Learned estimates of DFT results for known or invented materials (not first-principles results):

## Ba6In2CuRh2 [R3m]
ML-r²SCAN results
shear modulus: 5 GPa

## CuRhZrHf [Amm2]
ML-r²SCAN results
shear modulus: 40 GPa